Surrogate-model predictions

gallium nitride, S_N–Cl_N pair; surrogate HSE06 hybrid DFT; binding energy of the complex (positive if bound) for Cl_N^{0} + S_N^{+1} ⇌ (Cl_N–S_N)^{+1}: 0 eV
3C-SiC (space group F-43m), As on Si's site next to a vacancy of C; surrogate HSE06 hybrid DFT; binding energy of the complex (positive if bound) for As_Si^{+1} + V_C^{+2} ⇌ (As_Si–V_C)^{+3}: -0.4 eV